Approximate values from a learned model for possibly hypothetical materials:

[ML-r2SCAN] Ca4Nb2O9 in P-3c1, #165: hole mass = 8.1 m_e
[ML-r²SCAN+rVV10] Na2CdIBr5 in Cm: hole mass = 2.44 m_e
[ML-r²SCAN+rVV10] Cs2CuBrCl3 in Aea2, #41: hole mass = 2.88 m_e
[ML-r2SCAN] Li5ClO6 in C2, #5: hole mass = 4.5 m_e
[ML-r2SCAN] SnIrS2F3 in P-6m2: hole mass = 1.41 m_e
[ML-r²SCAN+rVV10] Mg3H2Se5O11 in P2_1, #4: hole mass = 4.9 m_e
[ML-r2SCAN] Na4Ga3Si3O12Br in P-43n: hole mass = 31.5 m_e
[ML-r²SCAN+rVV10] bismuth(III) telluride in Pnma, #62: hole mass = 0.71 m_e
[ML-r²SCAN+rVV10] RbY2InSe4 in P-6m2: hole mass = 0.65 m_e
[ML-r2SCAN] Sr2PaP3 in C2/m, #12: hole mass = 1.87 m_e
[ML-r²SCAN+U] Ac2ZnMnO6 in C2/m: hole mass = 1.26 m_e
[ML-r2SCAN] CsIn2H3P2O10 in P2_1/c, #14: hole mass = 7.4 m_e
[ML-r2SCAN] Hf2O3S in P2_1/c, #14: hole mass = 1.06 m_e
[ML-r2SCAN] Ba6Ti3Te2O18 in Imm2, #44: hole mass = 3.01 m_e
[ML-r2SCAN] Ca10V6Se25 in P-4m2: hole mass = 2.18 m_e
[ML-r²SCAN+rVV10] C7H10O4S2 in Cc, #9: hole mass = 8.5 m_e
[ML-r²SCAN+rVV10] K5SiSb3 in P31m, #157: hole mass = 1.57 m_e
[ML-r²SCAN+U] LiTiVO4 in P4_322, #95: hole mass = 10.7 m_e
[ML-r²SCAN+rVV10] C20H28Na2O26Mg in C2/m, #12: hole mass = 6.3 m_e
[ML-r²SCAN+U] NiSnTeO6 in P-31c, #163: hole mass = 6.3 m_e
[ML-r²SCAN+U] RbNiO2 in C2/m, #12: hole mass = 3.8 m_e
[ML-r2SCAN] SrPdS2 in Cmcm, #63: hole mass = 1.34 m_e
[ML-r2SCAN] TeSO6 in P21/c: hole mass = 4.8 m_e
[ML-r²SCAN+rVV10] zinc carbodiimide in Cm, #8: hole mass = 1.30 m_e